Approximate values from a learned model for materials that may not exist.

Within ML-r²SCAN, the (012) surface of AgInTe2 (Pca21) is found to have a surface energy of 0.3 J/m2.
Within ML-r²SCAN, Dy2TeSe2 (Immm) is found to have a mean lattice thermal conductivity with one isotope of each element at 300 K by the Boltzmann equation in r2SCAN of 4 W/(m K).
Within ML-r²SCAN, Ti2HfGaS2 (P63/mmc) is found to have a bulk modulus of 130 GPa.
Within ML-r²SCAN with hybrid band edges, Si with an amorphous Si0.8Al0.2O1.9 overlayer (remark: a learned potential made the glass; this method failed a lab check) is found to have an electron barrier of 2.8 eV.
Fr3SeCl2 (Fm-3m) was studied in ML-r²SCAN, where its shear modulus equals 4.4 GPa.
the Ba10Cu2Ru3O17(111) surface (P2/m) was studied in ML-r²SCAN, where its surface energy equals 0.7 J/m2.
Ag7Cr4O16 (R-3m) was studied in ML-r²SCAN, where its mean linear thermal expansion at 300 K equals 13 ppm/K.
Within ML-r²SCAN+rVV10, amorphous La51Ga42Si7 oxide (remark: a learned potential made the glass) is found to have a density of 5.6 g/cm³.
amorphous Si88Mg12 oxide was studied in ML-r²SCAN+rVV10 (remark: a learned potential made the glass), where its formation energy equals -3.0 eV/atom.
Cs2PtSe12 (P213) was studied in ML-HSE06+D3, where its estimated band gap equals 1.9 eV.
Within ML-r²SCAN+rVV10 with HSE06 band edges, rhombohedral B6As(10-11) with a cubic Nb(111) overlayer (remark: this method failed a lab check) is found to have an electron barrier of 1.2 eV.
tetragonal AgGaS2(101) with a cubic Cr(100) overlayer was studied in ML-r²SCAN+rVV10 with HSE06 band edges (remark: this method failed a lab check), where its electron barrier equals 0.8 eV.